1. Ta4BeB3 in Pmm2, No. 25: ML-r²SCAN formation energy -0.73 eV/atom
2. Y3Cu14B15Au24 in Pm, No. 6: ML-r²SCAN formation energy -0.11 eV/atom
3. La4MgNiPt2O12 in P1, No. 1: ML-r2SCAN+U formation energy -2.64 eV/atom
4. Ba2InBi5 in I4mm: ML-r2SCAN+rVV10 formation energy -0.53 eV/atom
5. Cu4O4N in P-1, No. 2: ML-r2SCAN+U formation energy -0.54 eV/atom
6. Ba4SrZn5 in P4/mmm, No. 123: ML-r²SCAN formation energy -0.15 eV/atom
7. cadmoindite (cadmium indium sulfide): ML-r²SCAN formation energy -0.81 eV/atom
8. PdScAlTe5 in Cmcm, No. 63: ML-GGA-PBEsol formation energy -0.56 eV/atom